Estimated by a model fitted to DFT

| Crystal | Space group | Case | Functional | Remark | Result |
|---|---|---|---|---|---|
| beta-Si3N4 | P63/m | substitutional Sb on the Si sublattice beside substitutional O on the N sublattice | ML-HSE06 | - | binding energy (positive if they attract) (between neutral defects) 3.66 eV |
| wurtzite GaN | - | Cu atom occupying a Ga site beside Be in place of one Ga atom | ML-estimated HSE06 | - | binding energy (positive if they attract) (Be_Ga(-1) + Cu_Ga(0) → Be_Ga–Cu_Ga(-1)) 0.24 eV |
| zinc-blende InP | - | Al replacing an In atom next to Cu on the In site | ML-estimated HSE06 | shallow levels aren't counted | transition level above valence band (-1/-2) 0.56 eV |
| zircon-type HfSiO4 | - | Cd on Si's site next to Ta on Hf's site | surrogate HSE06 | shallow levels aren't counted | transition level for -1/-2 relative to the VBM 5.66 eV |
| ZB GaAs | - | Mn on Ga's site next to interstitial K | ML-HSE06 | - | complex binding energy for total charge 0 0.48 eV |
| theta-Al2O3 | - | single Ag atom replacing Al and substitutional N on the O site on neighbouring sites | surrogate HSE06 | shallow levels aren't counted | position of the +2/+1 level above the VBM 1.36 eV |
| rutile TiO2 | - | lithium in place of one titanium atom paired with an O_i interstitial | surrogate HSE06 | shallow levels aren't counted | depth of the -3/-5 level below the CBM 1.22 eV |
| 3C-SiC | - | As at a site normally held by Si adjacent to a single Si interstitial | surrogate HSE06 | - | binding energy with the Fermi level at the conduction band's bottom 0.32 eV |
| rutile SnO2 | - | C_O substitution paired with an I atom occupying an O site | surrogate HSE06 | - | energy gain upon C_O(-1) + I_O(+1) → C_O–I_O(0) 0.92 eV |
| monoclinic HfO2 | - | nearest-neighbour pair of Si occupying one Hf site and Co at an interstitial site | ML-HSE06 | - | binding energy, neutral complex from neutral partners 1.24 eV |
| quartz (SiO2) | P3221 | Be on Si's site next to K on Si's site | surrogate HSE06 | - | binding energy for Be_Si(-2) + K_Si(-1) → Be_Si–K_Si(-3) 1.11 eV |
| bixbyite In2O3 | - | complex of silicon substituting for oxygen and a V_O vacancy | estimated HSE06 | - | binding energy (positive if they attract) (Si_O(-1) + v_O(+1) → Si_O–v_O(0)) 1.48 eV |
| h-BN | P63/mmc | nearest-neighbour configuration of one P atom in place of a host B atom and Al at a site normally held by B | ML-estimated HSE06 | - | fixed-charge binding energy for Al_B(-1) + P_B(-1) → Al_B–P_B(-2) 0.94 eV |
| monoclinic ZrO2 | - | Si replacing a Zr atom paired with a Cl_i interstitial | ML-predicted HSE06 | - | binding energy with the Fermi level at the host's own trapped hole's level 0.82 eV |
| zinc-blende GaSb | F-43m | Al substituting for Ga next to the Sb vacancy | surrogate HSE06 | - | complex binding energy with E_F at the valence band's top 0.22 eV |
| YOF | R-3m | 0 state of Cd_i, rhombohedral | ML-predicted r2SCAN | - | migration barrier 1.26 eV |